Machine-learning estimates, not calculations

ML-predicted HSE06 predicts that an O interstitial beside a Cd atom occupying a Si site in 4H-SiC has an energy lowering upon pairing, Cd_Si(-1) + O_i(0) → Cd_Si–O_i(-1) of 0.96 eV.
ML-estimated HSE06 predicts that the first-neighbour pair formed by Ca at a site normally held by Ga and the Ni_i defect in beta-Ga2O3 has an association energy for Ca_Ga(-1) + Ni_i(+2) → Ca_Ga–Ni_i(+1) of 1.1 eV.
ML-predicted HSE06 predicts that Ga occupying one As site in the first coordination shell of a single Cl atom replacing As in zinc-blende GaAs has a binding energy evaluated at mid-gap of 1.19 eV.
ML-HSE06 gives O on P's site next to interstitial Be in zinc-blende InP in F-43m a Fermi-level-dependent binding energy at the valence band's top of -0.35 eV.
ML-HSE06 gives a complex of Ge on the Ga site and a Be_i interstitial in wurtzite GaN a binding energy evaluated at the conduction band's bottom of 0 eV.
ML-predicted HSE06 gives interstitial sodium beside a lithium interstitial in cubic diamond (C) a binding energy (positive if they attract) (Li_i(+1) + Na_i(+1) → Li_i–Na_i(+2)) of -0.59 eV.
ML-HSE06 predicts that one H atom in an interstitial position immediately neighbouring N at an interstitial site in zinc-blende AlAs has a binding energy for all-neutral constituents of 2.48 eV.
ML-predicted HSE06 predicts that the Ca_W-Sn_W pair in bulk 2H-WSe2 has a complex binding energy, Ca_W(-1) + Sn_W(0) → Ca_W–Sn_W(-1) of 0.6 eV.
surrogate HSE06 predicts that substitutional Ag on the Zn site next to substitutional P on the Zn site in wurtzite ZnO in P63mc has a stabilization energy of the pair in Ag_Zn(-1) + P_Zn(+1) → Ag_Zn–P_Zn(0) of 0.87 eV.
estimated HSE06 predicts that the nearest-neighbour configuration of P at a site normally held by Ge and Nb substituting for Ge in quartz-type GeO2 has an energy lowering upon pairing, Nb_Ge(0) + P_Ge(-1) → Nb_Ge–P_Ge(-1) of 0.98 eV.
ML-estimated HSE06 predicts that the Nb_Hf substitutional defect paired with the Sn_Hf substitutional defect at nearest-neighbour distance in o-HfO2 in Pca21 has a binding energy (positive if they attract) (between neutral defects) of 0.08 eV.
ML-predicted HSE06 predicts that the 1NN complex of substitutional K on the B site with an interstitial Cl atom in bulk hexagonal BN has a binding energy (positive if they attract) (Fermi level at the conduction band's bottom) of 0.14 eV.
ML-predicted HSE06 gives As substituting for Si and a single K interstitial side by side in α-quartz SiO2 a stabilization energy of the pair in As_Si(+1) + K_i(+1) → As_Si–K_i(+2) of -1.13 eV.
estimated HSE06 gives interstitial F next to interstitial vanadium (V, which isn't a vacancy) in bixbyite In2O3 in Ia-3 a binding energy (positive if they attract) (Fermi level at the conduction band's bottom) of 0.8 eV.
ML-HSE06 gives a nearest-neighbor pair of Y at a La site and a Ti atom occupying a La site in hexagonal La2O3 a binding energy of the pair in charge state +1 of 0.2 eV.
ML-HSE06 predicts that the nearest-neighbour pair of the Ca-on-Sn substitution and Y at a site normally held by Sn in rutile SnO2 in P42/mnm has a binding energy of the complex formed via Ca_Sn(0) + Y_Sn(-1) → Ca_Sn–Y_Sn(-1) of 0.79 eV.
ML-HSE06 gives the K interstitial and Ti on the Mo sublattice side by side in bulk 2H-MoS2 a binding energy (positive if they attract) (between neutral defects) of 1.81 eV.
ML-HSE06 gives a Mo atom occupying a Sn site next to Y replacing a Sn atom in alpha-SnO in P4/nmm a complex binding energy for total charge +1 of 0.16 eV.
ML-predicted HSE06 predicts that Ca on Si's site next to Zr on Si's site in β-Si3N4 has a reaction energy gain for Ca_Si(-2) + Zr_Si(0) → Ca_Si–Zr_Si(-2) of 0.15 eV.
ML-predicted HSE06 gives the 1NN complex of Se on the O sublattice with one N atom in place of a host O atom in α-Al2O3 an energy released by the reaction N_O(-1) + Se_O(0) → N_O–Se_O(-1) of 0.05 eV.
ML-HSE06 gives fluorine on the phosphorus site paired with silicon substituting for phosphorus in cubic GaP a pair binding energy for a Fermi level at the conduction band's bottom of -0.15 eV.
ML-HSE06 predicts that Mo on Zn's site next to interstitial Fe in zinc-blende ZnSe in F-43m has a complex binding energy for total charge +2 of 0 eV.
ML-HSE06 gives the 1NN complex of a single N atom replacing O with Ti at a site normally held by Cu in cuprite (Cu2O) a stabilization energy of the pair in N_O(0) + Ti_Cu(+1) → N_O–Ti_Cu(+1) of 0.44 eV.
ML-predicted HSE06 gives B on Mg's site next to interstitial Fe in rock-salt MgO a binding energy (positive if they attract) (between neutral defects) of 1.99 eV.
estimated DFT-HSE06 predicts that a pair made of a manganese interstitial and a vanadium interstitial in Si has a pairing energy (> 0 is attractive) for (Mn_i–vanadium_i)× formed from Mn_i× + vanadium_i× of 1.29 eV.
ML-HSE06 predicts that one Sb atom in place of a host Ge atom and a single Cr atom replacing Ge on neighbouring sites in diamond-cubic Ge has a Fermi-level-dependent binding energy at the conduction band's bottom of 0.2 eV.
surrogate HSE06 predicts that Lu on the Zr site beside substitutional La on the Zr sublattice in monoclinic ZrO2 has a binding energy evaluated at the host's own trapped hole's level of 1 eV.
surrogate HSE06 gives Be substituting for Al in the first coordination shell of Mg at a site normally held by Al in rhombohedral LaAlO3 in R-3c a binding energy evaluated at mid-gap of -0.08 eV.
estimated HSE06 predicts that substitutional Al on the In sublattice paired with Sn on the In site in InGaZnO4 in P2/m (an ordered alloy) has a binding energy when E_F lies at mid-gap of -0.05 eV.
ML-predicted HSE06 predicts that a complex of Na substituting for Si and a vacancy on the O site in orthorhombic Si2N2O has a complex binding energy, Na_Si(-3) + v_O(0) → Na_Si–v_O(-3) of 1.41 eV.
ML-predicted HSE06 predicts that a nearest-neighbor pair of Te replacing an O atom and an In_Zr substitution in HfZrO4 in Pc (an ordered alloy) has a binding energy associated with In_Zr(-1) + Te_O(+2) → In_Zr–Te_O(+1) of 0.91 eV.
ML-predicted HSE06 gives F occupying one Te site in the first coordination shell of one H atom in an interstitial position in zinc-blende CdTe a charge-conserving binding energy for F_Te(+1) + H_i(+1) → F_Te–H_i(+2) of 0.44 eV.